Crystal	Space group	Method	Mean sound speed [km/s]
Li<sub>4</sub>In<sub>2</sub>BiSbSe<sub>8</sub>	#83	ML-r²SCAN	2.20
Sr2Co(SO3)3	P-1	ML-r2SCAN+U	2.88
NiSn<sub>5</sub>	#71	ML-r²SCAN	1.97
Ga<sub>2</sub>Ni<sub>4</sub>Ag<sub>2</sub>PPd<sub>20</sub>	#74	ML-r²SCAN	2.43
Y<sub>8</sub>In<sub>3</sub>Bi<sub>4</sub>Pd<sub>8</sub>Pt	#1	ML-r²SCAN	2.25
Zr5NbSnAsIr	Amm2	ML-r²SCAN	2.98
Sc<sub>4</sub>Al<sub>3</sub>In<sub>3</sub>GaSi	#194	ML-r²SCAN	3.46
Ti4SiC2Sb	P-6m2	ML-r²SCAN	4.60
In6HfSe8	Fm-3m	ML-r²SCAN	1.98
TlPdF<sub>6</sub>	#9	ML-r²SCAN	1.79
La<sub>2</sub>Zn<sub>6</sub>Ge	#166	ML-r²SCAN	2.49
Pd<sub>6</sub>CuBi	#123	ML-r²SCAN	1.87
Ga<sub>2</sub>RuPd	#123	ML-r²SCAN	3.02
SeRh<sub>6</sub>Ga<sub>6</sub>	#71	ML-r²SCAN	2.97
SiMnRh<sub>2</sub>	#123	ML-r²SCAN	3.55
ZrMnAs2F2	P-1	ML-r²SCAN	2.54